Estimates from a network trained on simulations for real and hypothetical materials (not calculations)

Calculations on amorphous Cu55La25Ti20 oxide with ML-r²SCAN with HSE06's shift (remark: a learned potential made the glass; this method failed a lab check) yield a predicted E<sub>Tauc</sub> of 3.8 eV.